Neither calculated nor measured, every value below is a machine-learned model's estimate of what the named method would find. Some random noise has been added.

If you need the relaxed separation work for Sn(100) deposited over 2.5e14 atoms/cm² of oxygen on LiTaO$_3$(11-20) (lithium niobate structure) (remark: this method failed a lab check: a work of adhesion's change between two substrates), ML-estimated r²SCAN+rVV10 gives 1.09 J/m2.
Result for the As_Si–Cl_i complex in diamond cubic Si, ML-estimated DFT-HSE06 level, E_bind (> 0 is attractive) for neutral pair from neutral constituents: 0.82 eV.
In ML-estimated DFT-r2SCAN, the interfacial segregation energy associated with interstitial aluminum at the Si(001) face beneath a layer of Y$_5$Ge$_3$ (remark: an idealized interface) is -2.2 eV.
For interstitial nitrogen held at a complex of one vacancy and three S on adjoining lattice sites in diamond cubic Si (Fd-3m, No. 227), the ML-estimated DFT-HSE06 incremental binding energy (separate cluster and interstitial minus the combined complex, all neutral) is about 1.5 eV.
With exchange and correlation described by ML-estimated DFT-HSE06, the binding energy (energy released when two neutral defects form a neutral pair) for chromium at a site normally held by Mo as a nearest neighbour of tungsten on the Mo sublattice in ML MoS$_2$ is 1.0 eV.
For B on Ge's site next to Fe on Ge's site in diamond-cubic Ge (Fd-3m), the binding energy of the complex (isolated defects minus complex) for neutral defects at the ML-estimated DFT-HSE06 level of theory is 0.6 eV.
The ML-estimated DFT-HSE06 data give the binding energy (positive if they attract) (between neutral defects) for the molybdenum interstitial next to the niobium interstitial in zinc-blende ZnTe as 2.1 eV.
Next is a defect pair of a Pt-on-Si substitution and the Ti interstitial in 4H-SiC (P6$_3$mc), where ML-estimated DFT-HSE06 puts the pairing energy for neutral pair from neutral constituents (energy cost of separating the pair) at 4.1 eV.
ML-estimated DFT-HSE06 | the Cu interstitial neighboring Ru substituting for Ti (Cu_i–Ru_Ti) in anatase TiO2 (I41/amd) | Eb (neutral defects, > 0 is attractive) | 3.0 eV
Estimated binding energy (positive if they attract) (between neutral defects) for the (F_Si–N_Si) defect complex in zinc blende SiGe (compositionally ordered alloy) (ML-estimated DFT-HSE06): 1.0 eV.
The complex binding energy for neutral pair from neutral constituents (isolated defects minus complex) obtained with ML-estimated DFT-HSE06 for Al on Ga's site next to interstitial Co in InGaZnO4 (P2/m, an ordered alloy) is 0.9 eV.
The short answer is that the ML-estimated DFT-r2SCAN separation energy per unit area (after relaxation, impurity kept on the side that minimizes the energy) for the Pd(111)-on-MoO$_2$(-101) (tugarinovite structure) interface carrying chromium at an areal density of 3.7 nm^-2 (remark: not checked against measurements) is 1.5 J/m2.
Turning to NiAl(110) deposited over 3/4 ML of silicon on MgF$_2$(110) (rutile structure) (remark: this method failed a lab check: a work of adhesion's change between two substrates), the ML-estimated r²SCAN+rVV10 separation energy per unit area (after relaxation, impurity kept on the side that minimizes the energy) amounts to 0.43 J/m2.
